InNi on amorphous HfO2 with 4.5 O/nm² between them was studied in ML-r²SCAN (remark: a learned potential made the glass), where its W_sep (unrelaxed) equals 2.33 J/m2.

Within ML-r²SCAN with hybrid band edges, 4H-SiC with an amorphous Nd0.6Ta0.4O1.9 overlayer (remark: a learned potential made the glass; this method failed a lab check; 4f levels left out) is found to have an electron tunneling barrier of 0.30 eV.

amorphous Mg57Y24Si19 oxide was studied in ML-r²SCAN (remark: a learned potential made the glass), where its E_form equals -3.12 eV/atom.

indium oxyfluoride (space group #14) was studied in ML-r²SCAN, where its effective hole mass equals 3.3 mₑ.

Within ML-r²SCAN with HSE06's shift, amorphous Sb51Si9Te26S14 (remark: a learned potential made the glass; this method failed a lab check) is found to have a predicted optical band gap (Tauc) of 0.52 eV.

Neutral V_N in Y3TiN3 (space group #217) (N-rich) was studied in ML-r²SCAN, where its energy of formation equals 4.47 eV.

BeGa4S7 (space group Imm2) was studied in ML-r²SCAN, where its static ε_r equals 8.9.

Within ML-BEEF-vdW, on RPBE's structures, the PtAu2 (211) surface (space group #225) is found to have a CO adsorption energy (BEEF-vdW) of -1.50 eV.

the InAs/In0.3125Al0.1875Ga0.5As0.75Sb0.25 interface (substrate: InAs(001)) was studied in ML-HSE06 + SOC (remark: this method failed a lab check), where its ΔE_c (In0.3125Al0.1875Ga0.5As0.75Sb0.25 relative to InAs) equals 0.40 eV.

Within ML-r²SCAN+rVV10 with HSE06 band edges, Pm-3m TmTl(111) on P21/m ZrSe3(001) (remark: this method failed a lab check; 4f levels left out) is found to have an n-type barrier height of 0.00 eV.

Within ML-r²SCAN+rVV10, glassy SiO2-TiO2-B2O3 (molar ratio 93.9:4.1:2) (remark: a learned potential made the glass) is found to have an E_form of -2.97 eV/atom.

Within ML-r²SCAN+rVV10, Ia-3 In2O3(100) with an Im-3m Nb(110) overlayer (remark: this method failed a lab check) is found to have a W_sep of 3.34 J/m2.

Within ML-r²SCAN, the V2Ga5/InP(110) interface is found to have a specific interfacial energy of 1.02 J/m2.

Within ML-HSE, Y6Bi2Se5S2 (space group #12) is found to have a predicted energy band gap of 0.00 eV.

Mn6ZnIn5 (space group #65) was studied in ML-r²SCAN, where its free-carrier plasma frequency equals 3.48 eV.

Pm-3m LaSn3(100) on F-43m CdTe(110) was studied in ML-r²SCAN+rVV10 (remark: this method failed a lab check), where its W_sep equals 0.82 J/m2.

a stack of two HfNBr monolayers was studied in ML-r²SCAN+rVV10 (remark: this method failed a lab check), where its work of separation W_sep equals 0.254 J/m2.

Ti8Fe4Co10Ni2Pd3 (space group #160) was studied in ML-r²SCAN, where its shear modulus μ equals 79 GPa.

Within ML-r²SCAN with HSE06 band edges, O on Mg's site in MgCdZn2O4 (space group Pm) (in the growth that favours it most) (remark: further charges may be stable) is found to have a formation energy ΔE_f with the Fermi level at the center of the bandgap of 4.21 eV.

cobalt monophosphide (space group #61) was studied in ML-r²SCAN+D4, where its bulk modulus B_0 equals 202 GPa.

glassy SiO2-MgO-TiO2 (molar ratio 67:19:14) was studied in ML-HSE (remark: a learned potential made the glass), where its predicted bandgap energy with band tails included equals 4.48 eV.

ErCuO2 (space group #166) was studied in ML-r²SCAN, where its effective hole mass equals 2.45 mₑ.

Within ML-r²SCAN+U, Gd3RuO7 (space group #19) (remark: without LO-TO splitting) is found to have a highest optical phonon frequency at Γ of 768 1/cm.

Within ML-r²SCAN, Rb3NaCu2F8 (space group P-3m1) is found to have an effective hole mass of 27.5 mₑ.

amorphous Sr0.6Ti0.4O1.4 on monolayer MoS2 was studied in ML-r²SCAN with hybrid band edges (remark: a learned potential made the glass; this method failed a lab check), where its electron tunneling barrier equals 3.42 eV.

amorphous Si68Al15Ta9Sc8 oxide was studied in ML-HSE (remark: a learned potential made the glass), where its predicted bandgap energy with band tails included equals 5.42 eV.

Within ML-r²SCAN, Co2Sr2Ca2H7Br4F (space group #49) is found to have a ΔH_f of -1.26 eV/atom.

glassy Si60N22H13O5 (ρ = 2.526 g/cm³) was studied in ML-r²SCAN+rVV10 (remark: a learned potential made the glass), where its elastic modulus equals 133 GPa.

glassy K2O-SiO2-Al2O3-TiO2 (molar ratio 30.3:39.4:10.6:19.7) was studied in ML-r²SCAN with HSE06's shift (remark: a learned potential made the glass; this method failed a lab check), where its predicted optical band gap (Tauc) equals 4.97 eV.

Within ML-r²SCAN, BiCdS2Br (space group #12) is found to have a static ε_r of 34.3.

Mg2MnCdS4 (space group #25) (temperature: 300) was studied in ML-r²SCAN, where its r2SCAN-BTE orientationally averaged lattice thermal conductivity at room temperature in the isotopically pure limit equals 11.1 W/(m K).

Ni(001)/Na2O(111) was studied in ML-r²SCAN+rVV10 with HSE06 band edges, where its n-type barrier height equals 2.51 eV.